Properties predicted by machine learning:

[ML-r²SCAN with HSE06 band edges] MgIr2 on β-Ga2O3(010) (remark: this method failed a lab check): n-SBH = 0.54 eV
[ML-r²SCAN with HSE06 band edges] GaN(10-10) covered by ScSb (remark: this method failed a lab check): n-SBH = 0.75 eV